ML-r²SCAN gives amorphous Sb87Mg13 oxynitride with 32% N (remark: a learned potential made the glass) a ΔE_form of -1.29 eV/atom. ML-r²SCAN predicts that amorphous As59Al32La9 oxide (remark: a learned potential made the glass) has a ΔE_form of -2.45 eV/atom. ML-r2SCAN+D3 predicts that Ge0.47Si0.14Se0.39 glass (remark: a learned potential made the glass) has a ΔE_form of -0.08 eV/atom. ML-r²SCAN gives Sr0.38La0.3Si0.23Mg0.09O1.38 glass (remark: a learned potential made the glass) a ΔE_form of -3.28 eV/atom. ML-r²SCAN gives amorphous Si53Ca47 oxynitride with 29% N (remark: a learned potential made the glass) a ΔE_form of -2.59 eV/atom. ML-r²SCAN gives amorphous As55Al37Sc8 oxide (remark: a learned potential made the glass) a ΔE_form of -2.49 eV/atom. ML-r²SCAN gives SiTiYOxNy glass (Si:Ti:Y = 47:45:8, O:N = 80:20) (remark: a learned potential made the glass) a ΔE_form of -2.61 eV/atom. ML-r²SCAN gives amorphous Si57Mg43 oxynitride with 40% N (remark: a learned potential made the glass) a ΔE_form of -2.14 eV/atom. ML-r²SCAN predicts that SiTaOxNy glass (Si:Ta = 71:29, O:N = 67:33) (remark: a learned potential made the glass) has a ΔE_form of -2.19 eV/atom. ML-r²SCAN predicts that Al0.5Si0.33Ta0.14Ti0.03O1.82 glass (remark: a learned potential made the glass) has a ΔE_form of -3.01 eV/atom. ML-r2SCAN+D3 gives Ge0.22Sb0.22Te0.56 glass (remark: a learned potential made the glass) a ΔE_form of 0.02 eV/atom. ML-r²SCAN gives amorphous As76Ta24 oxynitride with 5% N (remark: a learned potential made the glass) a ΔE_form of -2.06 eV/atom. ML-r²SCAN gives amorphous Ta72Si28 oxide (remark: a learned potential made the glass) a ΔE_form of -2.91 eV/atom. ML-r²SCAN predicts that La0.8Si0.1Ti0.1O1.6 glass (remark: a learned potential made the glass) has a ΔE_form of -3.45 eV/atom. ML-r2SCAN+D3 gives Ge0.19Si0.12Sb0.1Te0.11S0.48 glass (remark: a learned potential made the glass) a ΔE_form of -0.31 eV/atom. ML-r²SCAN gives amorphous Si96Y4 oxide (remark: a learned potential made the glass) a ΔE_form of -2.95 eV/atom. ML-r²SCAN gives SiTaOxNy glass (Si:Ta = 58:42, O:N = 63:37) (remark: a learned potential made the glass) a ΔE_form of -2.12 eV/atom. ML-r²SCAN gives SiLaYOxNy glass (Si:La:Y = 56:40:4, O:N = 73:27) (remark: a learned potential made the glass) a ΔE_form of -2.77 eV/atom. ML-r²SCAN gives amorphous Si92Sr8 oxynitride with 17% N (remark: a learned potential made the glass) a ΔE_form of -2.57 eV/atom. ML-r²SCAN predicts that amorphous As82La14Y4 oxide (remark: a learned potential made the glass) has a ΔE_form of -2.12 eV/atom. ML-r²SCAN gives SiScOxNy glass (Si:Sc = 93:7, O:N = 92:8) (remark: a learned potential made the glass) a ΔE_form of -2.77 eV/atom. ML-r²SCAN gives MgScOxNy glass (Mg:Sc = 62:38, O:N = 64:36) (remark: a learned potential made the glass) a ΔE_form of -2.26 eV/atom. ML-r2SCAN+D3 predicts that Ge0.13Si0.21S0.66 glass (remark: a learned potential made the glass) has a ΔE_form of -0.49 eV/atom. ML-r²SCAN predicts that LaSiTaOxNy glass (La:Si:Ta = 44:33:23, O:N = 77:23) (remark: a learned potential made the glass) has a ΔE_form of -2.84 eV/atom.